Every entry in this file is a machine-learned estimate of what the listed functional would return, not a calculated or measured result. Some random noise has been added.

The estimated r2SCAN+rVV10 result for the work of separation (relaxed, with the impurity staying on whichever surface gives the lower energy) of the Mo(110)/Mo-ended Mo2B(001) (CuAl2 structure) stack with an amount of P equivalent to 1 ML between the layers (remark: this method has passed no lab check, and failed one on pairs that react) is 3.6 J/m2.
Estimated r2SCAN+rVV10 puts the relaxed work of separation for the Cu(001)/ZrO2-ended BaZrO3(001) (cubic perovskite structure) interface after the addition of B at a coverage of 0.15 ML (remark: this method failed a lab check: a work of adhesion's change between two substrates) at 1.6 J/m2.
This section concerns the defect formed when a vacant S site captures an extra Mo atom between lattice sites in zinc-blende ZnS, whose neutral binding energy (referenced to the two isolated neutral defects, positive if pairing is favoured) in estimated HSE06 is 2.5 eV.
Using estimated r2SCAN, we find that the interface segregation energy (lowest-energy interface site minus semiconductor bulk site) for substitutional Zn at the Mg/Si(001) interface (remark: an idealized interface) is -2.03 eV.
System: Cr occupying one Ge site and a single Mn interstitial in adjacent positions in the Ge (Fd-3m) lattice; functional: estimated HSE06; binding energy (energy released when two neutral defects form a neutral pair): 2.65 eV.
The entry for Sn at a site normally held by Si in the interfacial region of PtIn2 (relaxed from COD 9009697)/Si(111) (remark: an idealized interface) records the estimated r2SCAN segregation energy (energy change on moving the dopant from inside the semiconductor to its most stable interface site) as about -0.4 eV.
The dopant segregation energy (best interface site relative to the semiconductor interior, negative if the interface is preferred) that estimated r2SCAN assigns to an interface between Cd (hcp) and Ge(001) containing N occupying one Ge site (remark: an idealized interface) is about -1.29 eV.
The predicted bulk-to-interface segregation energy for Mg at a site normally held by Ge at the interface that Ge(111) forms with WGe2 (MoSi2 type) (remark: an idealized interface), using estimated r2SCAN, is -1.70 eV.
Turning to NiAl(110)/VSi-ended A15-type V3Si(001) with 3.8e14 N atoms per square centimetre between film and substrate (remark: not checked against measurements), the estimated r2SCAN impurity-modified work of separation amounts to 2.7 J/m².
Modelling a defect pair in α-quartz SiO2 with the Zn-on-Si substitution next to a single Te atom replacing O (remark: all defects neutral) with estimated HSE06, one finds that the pairwise binding energy is 4.03 eV.
